Throughout this document, values are a machine-learned model's estimates of what the named functional would produce, not calculations or measurements. Some random noise has been added.

Our surrogate DFT-r2SCAN estimate of the dopant segregation energy (positive if the dopant prefers the semiconductor interior to every interface site) for a single Zn interstitial at the junction of YCu2 and Si (111) (remark: an idealized interface) is -2.5 eV.
Result for substitutional Sb on the Si site at the interface of Si (111) with an overlayer of TiAl3 (remark: an idealized interface), surrogate DFT-r2SCAN level, segregation energy (dopant energy at the best interface site minus that inside the semiconductor): -1.43 eV.
At the surrogate DFT-r2SCAN level, the interface segregation energy (lowest-energy interface site minus semiconductor bulk site) for an interface between Cd and SiGe (110) containing a single Zr interstitial (remark: an idealized interface) is about -2.0 eV.
If you need the bulk-to-interface transfer energy (dopant energy at the best interface site minus that in the semiconductor) for an interstitial H atom located at the Si (100)/amorphous Ta0.9Nb0.1O2.5 boundary (remark: an idealized interface; a learned potential made the glass), surrogate DFT-r2SCAN gives about -0.7 eV.
The entry for the Be-on-Si substitution at the boundary between Si (100) and a film of TaSn2 (relaxed from COD 1527604) (remark: an idealized interface) records the surrogate DFT-r2SCAN dopant segregation energy (positive if the dopant prefers the semiconductor interior to every interface site) as -1.8 eV.
[surrogate DFT-r2SCAN] The interfacial segregation energy for F at an interstitial site where Ir (fcc) meets Si (110) (remark: an idealized interface) is -1.96 eV.
Estimated interfacial dopant segregation energy for a single F interstitial at the interface that SiGe (100) forms with amorphous Nb0.9Ti0.1O2.45 (remark: an idealized interface; a learned potential made the glass) (surrogate DFT-r2SCAN): -1.4 eV.
Checked the surrogate DFT-r2SCAN segregation energy (best interface site versus semiconductor bulk, negative values favour pile-up) for the Pd3Sn/SiGe (110) heterointerface hosting an interstitial S atom (remark: an idealized interface) and got about -3.01 eV.
